Learned estimates of DFT results for real and hypothetical materials (not calculations)

Within ML-r2SCAN, a dilute In solute in Ti [P63/mmc] is found to have an enthalpy of solution from the pure element of -0.63 eV.

Within ML-r2SCAN, a dilute Mn solute in Al [Fm-3m] is found to have an enthalpy of solution from the pure element of -0.61 eV.

A dilute Ir solute in Os [Im-3m] was studied in ML-r2SCAN, where its enthalpy of solution from the pure element equals 0.08 eV.

A dilute Cu solute in In [I4/mmm] was studied in ML-r2SCAN, where its enthalpy of solution from the pure element equals 0.77 eV.

Strontium dissolved at low concentration in cubic elemental manganese [No. 213] was studied in ML-r2SCAN, where its enthalpy of solution from the pure element equals 3.00 eV.

Within ML-r2SCAN, a dilute Rh solute in V [Im-3m] is found to have an enthalpy of solution from the pure element of -1.70 eV.

Within ML-r2SCAN, calcium dissolved at low concentration in fcc elemental rhodium is found to have an enthalpy of solution from the pure element of 0.47 eV.

Germanium dissolved at low concentration in cubic hafnium metal [No. 225] was studied in ML-r2SCAN, where its enthalpy of solution from the pure element equals -0.60 eV.